ML estimates for materials that may not exist (not calculations).

BaGe(AlO3)2 [#148] by ML-r2SCAN meta-GGA => electron effective mass 0.49 m_e
a-Y0.9Ta0.1O1.16N0.29/single-layer WS2 by ML-r2SCAN with hybrid band edges (remark: a learned potential made the glass; this method failed a lab check) => electron barrier 2.74 eV
BaMn3S4 [#166], interstitial S diffusion, path: the easiest by ML-r2SCAN+rVV10 on a learned potential's paths => migration barrier 0.58 eV
Sr2CuReN4 [P21/m] by ML-HSE06 hybrid DFT => predicted band gap 2.06 eV
C in hcp Co at 600 K by ML-r2SCAN meta-GGA => free energy of segregation to grain boundaries -0.56 eV
amorphous SiZrON (30.2 at.% Si, 9.5 at.% Zr, 21.7 at.% O and 38.6 at.% N) by ML-r2SCAN+rVV10 (remark: a learned potential made the glass) => Young's modulus 166 GPa
amorphous lanthanum aluminum silicon oxide (La0.46Al0.44Si0.1O1.55) by ML-r2SCAN meta-GGA (remark: a learned potential made the glass) => formation energy -3.40 eV/atom
(10-10) MgPtHf surface [#180] by ML-r2SCAN meta-GGA => work function 3.67 eV
Mg2AsN3 [Cmc21], As and Mg on each other's sites, charge: 0 by ML-r2SCAN meta-GGA => energy to exchange two nearby atoms 3.93 eV
Ba2CuTaO6 [#225] by ML-r2SCAN and HSE06 => static dielectric constant 36.8
NaEuP2O7 [#14] by ML-r2SCAN meta-GGA => hole mass 13.3 m_e
K2VSbSe2S3 [#40] by ML-r2SCAN+rVV10 => electron effective mass 3.9 m_e
amorphous Te-Se-Ge (32 at.% Se and 8 at.% Ge, balance Te) by ML-r2SCAN+rVV10 (remark: a learned potential made the glass) => Young's modulus 17.5 GPa
HgTe2Mo2S2 [#215] by ML-r2SCAN meta-GGA => bulk modulus 58 GPa
Sc3B5Sb [#187] by ML-r2SCAN meta-GGA => plasma frequency 4.18 eV
indium(III) bromide [#12] by ML-r2SCAN+rVV10 (remark: without LO-TO splitting) => highest zone-center phonon 202 cm-1